ML-hybrid DFT (HSE06) gives Lu2SiO4(CO3) in P-1 a high-frequency polarizability α∞ of 12.7 Å³ per formula unit. ML-DFT (r2SCAN) predicts that O6Al5Ga in Immm has a density of states at the Fermi level of 0.073 per eV per atom. ML-DFT (r2SCAN) gives TiFe4Co4ZnIn2 in I-4m2 an E(lowest non-FM order) − E(FM) of 15 meV per magnetic atom. ML-DFT (r2SCAN) predicts that Ba2Pd2Cu in C2/c has a real part of the dielectric constant at a wavelength of 633 nm of 1.0. ML-DFT (r2SCAN) gives Ca2AgAuSb2 in Pm a reflectance at 650 nm of 48.5 %. ML-r2SCAN+rVV10 predicts that Ca3Cl4 in I41/amd has a density of states at the Fermi level of 0.341 per eV per atom. ML-DFT (r2SCAN) predicts that Nd2Mo3O12 in C2/c has an elastic modulus (E) of 79 GPa. ML-DFT (r2SCAN) gives Zr3NiCu2Al3 in P-62m a lightness in the CIE L*a*b* color space of 78.0.